Predictions of a model fitted to DFT for materials that may not exist (not first-principles results).

ML-r2SCAN+rVV10 run on SnGe3S4 (space group Pmn21, orthorhombic) finished: predicted volume deformation potential of the minimum direct band gap = 3.24 eV
ML-r2SCAN run on Zn4BeO5 (space group I-4, tetragonal) finished: C66 = 69.7 GPa